1. trigonal C2 O2 Ti1 Tm6 (space group P3̄m1, No. 164): ML-r²SCAN shear modulus 57 GPa
2. rhombohedral Bi1 N3 V1 (space group R3c, No. 161): ML-r²SCAN shear modulus 44.0 GPa
3. rhombohedral Nb1 Ni2 O6 Sc1 (space group R32, No. 155): ML-r²SCAN shear modulus 78 GPa
4. triclinic B12 H12 Zn1 (space group P1̄, No. 2): ML-r²SCAN+rVV10 shear modulus 6.6 GPa